Rough figures, taken from calculations and perturbed at random

{"formula": "monoclinic HfO2", "sg": "P21/c", "case": "Nb_Hf-N_i pair", "xc": "approximate HSE06", "remark": "Nb_Hf–N_i can rearrange into a lower defect", "+4/+3 thermodynamic level (from VBM) [eV]": 1.63}
{"formula": "Hf0.5Zr0.5O2 in hafnia's polar orthorhombic form, with Hf and Zr in alternate (001) planes", "case": "nearest-neighbour configuration of the Y-on-Zr substitution and substitutional C on the O site", "xc": "approximate HSE06", "remark": "the host may rearrange around C_O–Y_Zr(+3)", "+3/+2 level relative to the VBM [eV]": 2.97}
{"formula": "monoclinic Ga2O3", "case": "nearest-neighbour pair of the Li-on-Ga substitution and Be at a site normally held by Ga", "xc": "approximate HSE06", "-2/-3 thermodynamic level (from VBM) [eV]": 2.45}
{"formula": "α-quartz SiO2", "case": "Hf at a Si site beside As at a Si site", "xc": "approximate HSE06", "remark": "As_Si–Hf_Si(-1) has rearranged away from the named sites; the host may rearrange around As_Si–Hf_Si(-1)", "E(+1/-1) − E_VBM [eV]": 4.26}
{"formula": "wurtzite AlN", "case": "substitutional Zr on the Al sublattice beside Zr on the Al site", "xc": "approximate HSE06", "ε(+2/+1) above the valence band maximum [eV]": 3.41}
{"formula": "2H-MoS2", "sg": "P63/mmc", "case": "C substituting for S immediately neighbouring P on the S sublattice", "xc": "approximate HSE06", "remark": "C_S–P_S(-2) has its parts in two layers", "transition level above valence band (-1/-2) [eV]": 1.74}
{"formula": "MgO", "sg": "Fm-3m", "case": "single Li atom replacing Mg paired with a vacancy left by a missing O atom at nearest-neighbour distance", "xc": "approximate HSE06", "energy of the 0/-1 transition above the valence band top [eV]": 4.23}
{"formula": "α-Al2O3", "case": "F_O-Ge_Al complex", "xc": "approximate HSE06", "transition level above valence band (+2/0) [eV]": 4.5}
{"formula": "sinoite (Si2N2O)", "case": "nearest-neighbor pair of phosphorus on the silicon site and a P_Si substitution", "xc": "approximate HSE06", "position of the 0/-2 level above the VBM [eV]": 4.56}
{"formula": "zinc-blende ZnS", "sg": "F-43m", "case": "interstitial H adjacent to Al on the Zn sublattice", "xc": "approximate HSE06", "transition level above valence band (+2/0) [eV]": 1.74}
{"formula": "wurtzite ZnO", "case": "S on O's site next to a vacancy of Zn", "xc": "approximate HSE06", "remark": "S_O–v_Zn(+4) can rearrange into a lower defect; S_O–v_Zn(+4) may not be converged; S_O–v_Zn can rearrange into a lower defect", "E(+4/+1) − E_VBM [eV]": 0.67}
{"formula": "ZrSiO4", "sg": "I41/amd", "case": "vacancy of O next to interstitial H", "xc": "approximate HSE06", "thermodynamic charge transition level (-2/-3) from the valence band [eV]": 6.06}
{"formula": "4H-SiC", "sg": "P63mc", "case": "V_Si defect and the As_Si substitutional defect on neighbouring sites", "xc": "approximate HSE06", "remark": "As_Si–v_Si(+1) can rearrange into a lower defect; As_Si–v_Si(0) can rearrange into a lower defect; As_Si–v_Si can rearrange into a lower defect", "energy of the +1/0 transition above the valence band top [eV]": 0.71}
{"formula": "α-SnO", "sg": "P4/nmm", "case": "Ga replacing a Sn atom", "xc": "approximate HSE06", "+1/0 ionization level above the VBM [eV]": 0.08}
{"formula": "zinc-blende GaAs", "case": "Mg at a Ga site beside substitutional Ga on the As sublattice", "xc": "approximate HSE06", "energy of the +3/0 transition above the valence band top [eV]": -0.02}
{"formula": "bixbyite Y2O3", "case": "O_i-O_i pair", "xc": "approximate HSE06", "+2/+1 thermodynamic level (from VBM) [eV]": 0.43}
{"formula": "C", "sg": "Fd-3m", "case": "one Al atom in place of a host C atom directly beside substitutional Mg on the C site", "xc": "approximate HSE06", "thermodynamic +1/0 level above the valence band [eV]": 1.43}
{"formula": "zinc-blende ZnTe", "case": "complex of the P_Te substitutional defect and the V_Zn defect at nearest-neighbour separation", "xc": "approximate HSE06", "remark": "the host may rearrange around P_Te–v_Zn(+1); P_Te–v_Zn can rearrange into a lower defect", "location of ε(+1/-1) above the valence band edge [eV]": 0.52}
{"formula": "hexagonal BN", "case": "first-neighbour pair formed by C occupying one B site and O at a site normally held by N", "xc": "approximate HSE06", "position of the -1/-2 level above the VBM [eV]": 5.38}
{"formula": "zinc-blende SiGe", "sg": "F-43m", "case": "interstitial H next to interstitial O, an ordered alloy", "xc": "approximate HSE06", "+1/-1 level, VBM-referenced [eV]": 1.02}
{"formula": "fluorite CaF2", "case": "La_Ca-H_i complex", "xc": "approximate HSE06", "remark": "La_Ca–H_i(+2) is lower with its parts further apart", "(+2/0) level measured from the valence band maximum [eV]": 5.18}
{"formula": "zinc-blende InP", "case": "substitutional Se on the P sublattice next to a H atom at an interstitial site", "xc": "approximate HSE06", "transition level above valence band (+2/0) [eV]": 0.92}
{"formula": "c-Si", "case": "In on Si's site next to interstitial C", "xc": "approximate HSE06", "0/-1 charge-state transition energy above the VBM [eV]": 0.07}
{"formula": "hexagonal La2O3", "case": "Al_La-Si_La pair", "xc": "approximate HSE06", "position of the +1/-1 level above the VBM [eV]": 4.29}
{"formula": "zinc-blende BAs", "case": "complex of Be at a B site and a V_B vacancy", "xc": "approximate HSE06", "remark": "at or just beyond a band edge in HSE06", "+1/0 thermodynamic level (from VBM) [eV]": -0.14}
{"formula": "monoclinic ZrO2", "case": "F_O-Ge_Zr pair", "xc": "approximate HSE06", "position of the +1/-1 level above the VBM [eV]": 3.57}
{"formula": "bixbyite Sc2O3", "case": "Sc vacancy", "xc": "approximate HSE06", "remark": "the host may rearrange around v_Sc(+2); the host may rearrange around v_Sc(+1); a lower state of v_Sc(+2) may be missing", "ε(+2/+1) − E_V [eV]": 1.02}
{"formula": "rhombohedral LaAlO3", "case": "vacancy on the La site", "xc": "approximate HSE06", "+1/0 level relative to the VBM [eV]": 0.1}
{"formula": "bixbyite In2O3", "sg": "Ia-3", "case": "carbon at an oxygen site", "xc": "approximate HSE06", "remark": "C_O(+6) may not be converged; the host may rearrange around C_O(+4)", "+6/+4 level, VBM-referenced [eV]": 1.94}
{"formula": "crystalline InGaZnO4, with Ga and Zn ordered in rows", "case": "Zn on Ga's site next to Zn on Ga's site", "xc": "approximate HSE06", "thermodynamic +1/0 level above the valence band [eV]": -0.07}
{"formula": "2H-WSe2", "sg": "P63/mmc", "case": "1NN complex of Mo substituting for W with a single W vacancy", "xc": "approximate HSE06", "-2/-3 level relative to the VBM [eV]": 1.61}